ML-r²SCAN+rVV10 gives AcS₃ (Cmcm, orthorhombic) a hole effective mass mh* of 0.99 m_e.
ML-r2SCAN meta-GGA gives Nb₄Ba₂Li₂O₁₃ (I4/mmm, tetragonal) a hole effective mass mh* of 3.01 m_e.
ML-r²SCAN+rVV10 predicts that Sn₃Zn₃Mg₃Te₄Se₈ (I-4, tetragonal) has a hole effective mass mh* of 0.81 m_e.
ML-r²SCAN+rVV10 gives Fr2Na8Li7Cu14SbBr34 (C2/m) a hole effective mass mh* of 5.7 m_e.
ML-r²SCAN+rVV10 predicts that N7H8O2 (P21/c) has a hole effective mass mh* of 11.0 m_e.
ML-r²SCAN+U predicts that KFeC₂S₆ (I4₁/amd, tetragonal) has a hole effective mass mh* of 3.15 m_e.
ML-r²SCAN+rVV10 predicts that O₂₆H₂₀N₂ (C2, monoclinic) has a hole effective mass mh* of 25.9 m_e.
ML-r²SCAN+U gives PtP₂O₇ (P2₁/c, monoclinic) a hole effective mass mh* of 3.9 m_e.
ML-r²SCAN+U predicts that NiPdSe2O6 (Cmmm) has a hole effective mass mh* of 2.19 m_e.
ML-r2SCAN meta-GGA predicts that Gd₂Sr₅P₁₂O₃₈ (P6₃mc, hexagonal) has a hole effective mass mh* of 13.2 m_e.
ML-r²SCAN+U predicts that VCsF₃ (Pm-3m, cubic) has a hole effective mass mh* of 29.8 m_e.
ML-r2SCAN meta-GGA predicts that Ag2SnSeS2 (Cmc21) has a hole effective mass mh* of 1.17 m_e.
ML-r²SCAN+U predicts that PbCo₃V₄O₁₄ (P2₁/c, monoclinic) has a hole effective mass mh* of 12.4 m_e.
ML-r²SCAN+rVV10 gives Cs₃OF (P2₁/m, monoclinic) a hole effective mass mh* of 6.2 m_e.
ML-r²SCAN+rVV10 gives C₁₂H₂₈P₂O₄Pd (P-1, triclinic) a hole effective mass mh* of 22.1 m_e.
ML-r2SCAN meta-GGA predicts that BaAlF₅ (Amm2, orthorhombic) has a hole effective mass mh* of 7.7 m_e.
ML-r²SCAN+rVV10 predicts that Pb₃B₂O₆ (R-3, rhombohedral) has a hole effective mass mh* of 2.60 m_e.
ML-r²SCAN+rVV10 predicts that BeK₂Br₃Cl (P2₁/m, monoclinic) has a hole effective mass mh* of 2.20 m_e.
ML-r²SCAN+U gives Fr2NpO2Br4 (P21/c) a hole effective mass mh* of 8.6 m_e.
ML-HSE06 with spin-orbit coupling where it matters, averaged at 300 K, over all directions gives ZrCrAgS₄ (Imma, orthorhombic) an average hole effective mass (HSE06) of 0.72 m_e.
ML-HSE06 with spin-orbit coupling where it matters, averaged at 300 K predicts that InDyI₃Br (P-1, triclinic) has an average hole effective mass (HSE06) of 0.93 m_e.
ML-r2SCAN meta-GGA predicts that Ba₃SrO₃S (P6₃/mmc, hexagonal) has a hole effective mass mh* of 1.20 m_e.
ML-r²SCAN+rVV10 gives AgIn₃Tl₅Br₄Cl₅ (P2/m, monoclinic) a hole effective mass mh* of 0.54 m_e.
ML-r2SCAN meta-GGA predicts that BaK₂P₆ (Ibca, orthorhombic) has a hole effective mass mh* of 1.54 m_e.
ML-r²SCAN+rVV10 predicts that AuSbSe (Pc) has a hole effective mass mh* of 0.46 m_e.
ML-r2SCAN meta-GGA predicts that HgBa₂Te₃ (Pnma, orthorhombic) has a hole effective mass mh* of 0.76 m_e.
ML-r²SCAN+rVV10 gives C10H20I8Te4 (P-1) a hole effective mass mh* of 1.64 m_e.
ML-r2SCAN meta-GGA predicts that BaEr2S4 (Pnma) has a hole effective mass mh* of 0.94 m_e.
ML-r2SCAN meta-GGA gives CaHf(PO4)2 (P-3m1) a hole effective mass mh* of 3.11 m_e.
ML-r2SCAN meta-GGA predicts that Ba2CuGe2O7 (C2/c) has a hole effective mass mh* of 13.6 m_e.
ML-r²SCAN+rVV10 predicts that C₁₇H₁₄O₃ (Cmc2₁, orthorhombic) has a hole effective mass mh* of 8.7 m_e.
ML-r²SCAN+U+rVV10 predicts that CoGa2Cl8 (C2/c) has a hole effective mass mh* of 10.8 m_e.